Estimated by a model fitted to DFT

SiGe, ordered as zinc blende (the real alloy is random), Ga_Ge-H_Si pair | ML-estimated HSE06 (remark: shallow levels aren't counted) | ε(-1/-2) − E_V: 0.09 eV
α-quartz SiO2, F on the O sublattice immediately neighbouring substitutional Lu on the Si site | estimated HSE06 (remark: shallow levels aren't counted) | transition level above valence band (0/-2): 6.51 eV
3C-SiC in F-43m, Ag on C's site next to P on Si's site | ML-estimated HSE06 (remark: shallow levels aren't counted) | -1/-2 charge-state transition energy above the VBM: 1.72 eV
α-Al2O3, P_Al substitutional defect with an extra Cu atom between lattice sites as its nearest neighbour | estimated HSE06 (remark: shallow levels aren't counted) | transition level above valence band (+3/+1): 4.07 eV
HfZrO4 in Pc, Se atom occupying an O site beside Cu substituting for Zr, an ordered alloy | ML-estimated HSE06 (remark: shallow levels aren't counted) | location of ε(+3/+1) above the valence band edge: 1.55 eV
alpha-quartz GeO2 in P3121, carbon in place of one oxygen atom next to sulfur at an oxygen site | surrogate HSE06 (remark: shallow levels aren't counted) | position of the +2/+1 level above the VBM: 2.27 eV
bixbyite Y2O3, Ca on the Y site next to a Mn interstitial | estimated HSE06 (remark: shallow levels aren't counted) | +1/0 level, VBM-referenced: 3.04 eV
zinc-blende CdTe, nearest-neighbour configuration of a single Ge atom replacing Cd and a single Cl interstitial | ML-HSE06 (remark: shallow levels aren't counted) | E(+1/-1) − E_VBM: 1.12 eV
zinc-blende GaAs, As vacancy as a nearest neighbour of a single Mn atom replacing Ga | surrogate HSE06 (remark: shallow levels aren't counted) | transition level above valence band (-1/-2): 1.11 eV
tetragonal rutile SnO2, N_O-Y_Sn complex | estimated HSE06 (remark: shallow levels aren't counted) | (+3/+1) level measured from the valence band maximum: 1.25 eV
monoclinic HfO2, complex of interstitial Li and the Ta-on-Hf substitution at nearest-neighbour separation | ML-predicted HSE06 (remark: shallow levels aren't counted) | 0/-1 thermodynamic level (from VBM): 5.58 eV
monoclinic ZrO2, I on O's site next to Nb on Zr's site | ML-predicted HSE06 (remark: shallow levels aren't counted) | +2/+1 level relative to the VBM: 3.43 eV
rutile TiO2 in P42/mnm, H at an interstitial site adjacent to the Ta-on-Ti substitution | ML-estimated HSE06 (remark: shallow levels aren't counted) | transition level for +2/0 relative to the VBM: 3.11 eV
C in Fd-3m, nearest-neighbor pair of a F interstitial and interstitial F | surrogate HSE06 (remark: shallow levels aren't counted) | -1/-2 charge-state transition energy above the VBM: 1.3 eV
wurtzite AlN, complex of a Ba_Al substitution and gallium at a nitrogen site | surrogate HSE06 (remark: shallow levels aren't counted) | transition level for +1/0 relative to the VBM: 2.64 eV
2H-WS2, complex of F occupying one S site and a single W vacancy at nearest-neighbour separation | ML-predicted HSE06 (remark: shallow levels aren't counted) | transition level above valence band (0/-1): 0.3 eV
fluorite CeO2, nearest-neighbour pair of Ti at a site normally held by Ce and Sn occupying one Ce site | ML-estimated HSE06 (remark: shallow levels aren't counted) | transition level above valence band (0/-1): 3.19 eV
β-Si3N4, N vacancy next to a Si vacancy | surrogate HSE06 (remark: shallow levels aren't counted) | thermodynamic +1/0 level above the valence band: 0.93 eV
zircon (ZrSiO4), F at an O site beside C on the O site | surrogate HSE06 (remark: shallow levels aren't counted) | transition level for +6/+5 relative to the VBM: 0.87 eV
2H-MoS2 in P63/mmc, one W atom in place of a host Mo atom as a nearest neighbour of a single Cu interstitial | ML-estimated HSE06 (remark: shallow levels aren't counted) | +1/0 level relative to the VBM: 1.17 eV
zinc-blende ZnSe, nearest-neighbor pair of a C atom at an interstitial site and Cl on the Se site | ML-estimated HSE06 (remark: shallow levels aren't counted) | position of the +2/+1 level above the VBM: 0.08 eV
h-BN in P63/mmc, Fe on B's site next to Si on N's site | ML-HSE06 (remark: shallow levels aren't counted) | +1/0 ionization level above the VBM: 2.43 eV
beta-Ga2O3, Cl-on-O substitution and one Sb atom in place of a host Ga atom on neighbouring sites | ML-HSE06 (remark: shallow levels aren't counted) | (+3/+1) level measured from the valence band maximum: 2.82 eV
bixbyite In2O3 in Ia-3, extra N atom between lattice sites with one C atom in place of a host O atom as its nearest neighbour | estimated HSE06 (remark: shallow levels aren't counted) | (+3/+1) level measured from the valence band maximum: 2.57 eV
silicon, Cl atom occupying a Si site beside a C atom occupying a Si site | surrogate HSE06 (remark: shallow levels aren't counted) | position of the +1/0 level above the VBM: 0.9 eV
cuprite Cu2O, S-on-O substitution in the first coordination shell of a single Mg atom replacing Cu | estimated HSE06 (remark: shallow levels aren't counted) | thermodynamic charge transition level (0/-1) from the valence band: 1.8 eV
α-GaN, single Be interstitial as a nearest neighbour of substitutional O on the N site | estimated HSE06 (remark: shallow levels aren't counted) | ε(+3/+1) referenced to the valence band edge: 2.56 eV
rhombohedral LaAlO3, C on O's site next to N on O's site | estimated HSE06 (remark: shallow levels aren't counted) | energy of the +1/-1 transition above the valence band top: 3.3 eV
antiferrodistortive SrTiO3, Mn on Ti's site next to Si on Ti's site | estimated HSE06 (remark: shallow levels aren't counted) | ε(+2/+1) above the valence band maximum: 0.55 eV
zinc-blende InP in F-43m, Ba on In's site next to interstitial Cl | ML-predicted HSE06 (remark: shallow levels aren't counted) | transition level for +1/0 relative to the VBM: 0.09 eV
fluorite CaF2, Na on Ca's site next to Te on F's site | ML-estimated HSE06 (remark: shallow levels aren't counted) | transition level above valence band (+3/+2): 1.47 eV